| formula | theory | result |
|---|---|---|
| Fm-3m SrO(100) on P3121 GaAsO4(0001) | ML-r2SCAN+rVV10 with HSE06 band edges | ΔEv (SrO relative to GaAsO4) 1.89 eV |
| MoS2(0001) (P63/mmc) covered by MgMoN2(10-10) (P63/mmc) | ML-r2SCAN+rVV10 with HSE06 band edges | ΔEv (MgMoN2 relative to MoS2) 1.28 eV |
| SrZnO2(001) (Pnma) covered by Sr3V2O8(01-12) (R-3m) | ML-r2SCAN+rVV10 with HSE06 band edges | ΔEv (Sr3V2O8 relative to SrZnO2) -1.04 eV |
| CaHCl(001) (P4/nmm) covered by As2Te3(100) (C2/m) | ML-r2SCAN+rVV10 with HSE06 band edges | ΔEv (As2Te3 relative to CaHCl) 2.40 eV |
| AsS2(100) (P21) covered by Sr2ZnN2(001) (I4/mmm) | ML-r2SCAN+rVV10 with HSE06 band edges | ΔEv (Sr2ZnN2 relative to AsS2) 0.99 eV |
| I4/mmm PbF4(001) on F-43m ZnTe(110) | ML-r2SCAN+rVV10 with HSE06 band edges | ΔEv (PbF4 relative to ZnTe) -3.78 eV |
| BaAl2O4(0001) (P6322) covered by BaSiN2(010) (Cmce) | ML-r2SCAN+rVV10 with HSE06 band edges | ΔEv (BaSiN2 relative to BaAl2O4) 3.00 eV |
| MoO3(100) (Pnma) covered by MoSe2(0001) (P63/mmc) | ML-r2SCAN+rVV10 with HSE06 band edges | ΔEv (MoSe2 relative to MoO3) 2.86 eV |
| ZrGeTe4(010) (Cmc21) covered by K3P(10-10) (P63/mmc) | ML-r2SCAN+rVV10 with HSE06 band edges | ΔEv (K3P relative to ZrGeTe4) 0.04 eV |
| ZnAl2S4(100) (Fd-3m) covered by HfO2(100) (P42/nmc) | ML-r2SCAN+rVV10 with HSE06 band edges | ΔEv (HfO2 relative to ZnAl2S4) -1.50 eV |
| LaAlO3(0001) (R-3c) covered by CsAuCl3(112) (I4/mmm), fit 2 | ML-r2SCAN+rVV10 with HSE06 band edges | ΔEv (CsAuCl3 relative to LaAlO3) 0.79 eV |
| C2/m As2Te3(100) on P6222 CrSi2(10-10) | ML-r2SCAN+rVV10 with HSE06 band edges | ΔEv (As2Te3 relative to CrSi2) -0.03 eV |
| MgF2(100) (P42/mnm) covered by NaF(100) (Fm-3m), fit 2 | ML-r2SCAN+rVV10 with HSE06 band edges | ΔEv (NaF relative to MgF2) 1.42 eV |
| ZnAl2S4(110) (Fd-3m) covered by NaInSe2(10-14) (R-3m) | ML-r2SCAN+rVV10 with HSE06 band edges | ΔEv (NaInSe2 relative to ZnAl2S4) 0.95 eV |
| Ag2SiO3(011) (P212121) covered by Mg2Sn(111) (Fm-3m) | ML-r2SCAN+rVV10 with HSE06 band edges | ΔEv (Mg2Sn relative to Ag2SiO3) 1.97 eV |
| Sn2S3(001) (Pnma) covered by ZnWO4(111) (P2/c) | ML-r2SCAN+rVV10 with HSE06 band edges | ΔEv (ZnWO4 relative to Sn2S3) -2.86 eV |
| SnO2(100) (P42/mnm) covered by Y2Ge2O7(001) (P43212), fit 2 | ML-r2SCAN+rVV10 with HSE06 band edges | ΔEv (Y2Ge2O7 relative to SnO2) -0.03 eV |
| Cu2ZnSnS4(001) (I-4) covered by Sb2Se3(101) (Pnma), fit 2 | ML-r2SCAN+rVV10 with HSE06 band edges | ΔEv (Sb2Se3 relative to Cu2ZnSnS4) -0.54 eV |
| Ca3SnO(110) (Pm-3m) covered by BAs(110) (F-43m) | ML-r2SCAN+rVV10 with HSE06 band edges | ΔEv (BAs relative to Ca3SnO) -1.13 eV |
| I41/amd YPO4(100) on Fd-3m Ge(111) | ML-r2SCAN+rVV10 with HSE06 band edges | ΔEv (YPO4 relative to Ge) -4.55 eV |
| LiI(100) (Fm-3m) covered by As2Se3(010) (P21/c) | ML-r2SCAN+rVV10 with HSE06 band edges | ΔEv (As2Se3 relative to LiI) 0.43 eV |
| I4/mmm CsAuCl3(112) on P41212 SiO2(100) | ML-r2SCAN+rVV10 with HSE06 band edges | ΔEv (CsAuCl3 relative to SiO2) 3.17 eV |
| P212121 BaSiO3(001) on Cmc21 Mg2PN3(100) | ML-r2SCAN+rVV10 with HSE06 band edges | ΔEv (BaSiO3 relative to Mg2PN3) -2.83 eV |
| Na3P(0001) (P63/mmc) covered by Ge(110) (Fd-3m) | ML-r2SCAN+rVV10 with HSE06 band edges | ΔEv (Ge relative to Na3P) 0.79 eV |